1. ordered Hg0.25Zn0.75S (P-43m), S-on-Hg antisite defect (S_Hg): ML-HSE06 (remark: further charges may be stable) E(+1/0) - E_VBM 0.66 eV
2. La5Rh3Al2 (I2_13): ML-r2SCAN Drude plasma frequency 1.82 eV
3. Cs18Ti6CuHgO23 (C2/c): ML-GW (G0W0 from r²SCAN) predicted band gap 3.44 eV
4. F-43m AlSb(110) on P-4m2 AlInP2(001) [zincblende (100)]: ML-r²SCAN+rVV10 with HSE06 band edges ΔEv (AlSb relative to AlInP2) 0.54 eV
5. LuNi2CuZn2 (Cmmm): ML-r2SCAN electrical resistivity at 300 K 9.8 uOhm cm
6. NbGa3/InAlAs2 (001) Schottky junction: ML-r²SCAN with HSE06 band edges (remark: this method failed a lab check) φBn 0.51 eV
7. Y3CrO6 (R-3): ML-r²SCAN, quasi-harmonic to first order r2SCAN-calculated average linear thermal expansivity at T = 300 K 6.2 ×10⁻⁶ K⁻¹
8. Pna21 ZnSiN2(010) on Fm-3m KF(100): ML-r²SCAN+rVV10 with HSE06 band edges ΔEv (ZnSiN2 relative to KF) 4.06 eV
9. InxGa1−xSb (x = 0.25)/In0.125Al0.875As0.0625Sb0.9375, coherently strained to (001)-oriented In0.875Al0.125As: ML-HSE06 with spin–orbit coupling (remark: this method failed a lab check) ΔEv (In0.25Ga0.75Sb relative to In0.125Al0.875As0.0625Sb0.9375) 0.48 eV
10. Sr3MgGe2O8 (P-3m1), Ge and Mg on each other's sites, charge: 0: ML-r2SCAN site-exchange energy for two neighboring atoms 2.53 eV
11. antimony (R-3m), dilute Zn solute: ML-r²SCAN+rVV10 solution energy referenced to the solute's elemental chemical potential 0.57 eV
12. film of β-BaCu4S3 (011) on cubic LaZn (110), fit 2: ML-r²SCAN+rVV10 (remark: this method failed a lab check) interfacial work of separation 1.95 J/m2
13. BaAuP (Cmcm): ML-r²SCAN+rVV10 bulk elastic modulus 53 GPa
14. Li3Si3Ir2Pd (C2/m), (100) slab: ML-RPBE H adsorption energy (RPBE) -0.38 eV
15. Be2(Cl2)F2 (C2/m), at 300 K: ML-r2SCAN monoisotopic lattice thermal conductivity 3.9 W/m·K
16. ScAlTe3 (Cmc2_1): ML-r²SCAN and r²SCAN+rVV10 static dielectric constant 12.5